# Values estimated by a neural network (not calculations)

Q: What does ML-DFT-r2SCAN give for a single Si ↔ Sn site swap in Mg2 N4 Si1 Sn1 (Pmn2_1, No. 31) (charge: 0)?
A: The E_f (close antisite pair) is 1.40 eV.

Q: What does ML-DFT-r2SCAN give for the Ir2 O6 Sb1 Zn1 (110) surface (Cmmm, No. 65)?
A: The E_vac − EF is 4.80 eV.

Task: estimate the ML-DFT-r2SCAN result for amorphous 62Ta2O5·38La2O3 (remark: a learned potential made the glass).
Answer: static relative permittivity εr 20.2

Q: What does ML-r²SCAN+rVV10 give for the F10 Sb1 Ta1 (001) surface (P-1, No. 2) (from the bulk band edges)?
A: The ionisation energy is 11.03 eV.

Task: estimate the ML-r²SCAN+rVV10 result for Br18 Cd3 Hg3 Li4 Na2 (R3, No. 146).
Answer: effective mass of holes 3.5 m₀

Task: estimate the ML-DFT-r2SCAN result for the Cu1 La1 Zn4 (010) surface (Cmcm, No. 63).
Answer: E_vac − EF 3.87 eV

Task: estimate the ML-PBEsol+U result for Al1 Ce3 Mg1 S7 (Cmmm, No. 65).
Answer: ion-clamped dielectric constant 6.39

Q: What does ML-r²SCAN with HSE06 band edges give for a Ba vacancy in As1 Ba1 Be1 F1 (P4/nmm, No. 129) (remark: further charges may be stable)?
A: The trap level Et − Ev (−1/0) is 0.02 eV.

Task: estimate the ML-DFT-r2SCAN result for N3 O4 Ti5 (C2/m, No. 12).
Answer: shear elastic modulus 118 GPa

Q: What does ML-r²SCAN+rVV10 give for P63mc PbI2(0001) [4H polytype] on Cmcm NiB(010) (remark: this method failed a lab check)?
A: The work of separation (WoS) is 0.40 J/m^2.

Task: estimate the ML-RPBE result for the (112) surface of Ni4PdAlP (P4/mmm).
Answer: adsorption energy of atomic hydrogen at the GGA-RPBE level -0.69 eV

Task: estimate the ML-DFT-r2SCAN result for Al1 F1 (R-3m, No. 166).
Answer: estimated band gap Eg 0.00 eV

Q: What does ML-DFT-r2SCAN give for amorphous 70Ta2O5·30Bi2O3 (remark: a learned potential made the glass)?
A: The static relative permittivity εr is 22.9.

Q: What does ML-r²SCAN+rVV10 give for an YMg (110) (Pm-3m)/Y2BiO2 (103) (I4/mmm) stack (remark: this method failed a lab check)?
A: The work of separation (WoS) is 1.77 J/m^2.

Q: What does ML-DFT-r2SCAN give for Pd1 Rh1 Sn1 Y6 (R-3m, No. 166)?
A: The formation energy is -0.62 eV atom⁻¹.

Q: What does ML-DFT-r2SCAN give for Al2 La9 N5 Y1 (P4/mmm, No. 123)?
A: The free-carrier plasma frequency is 2.77 eV.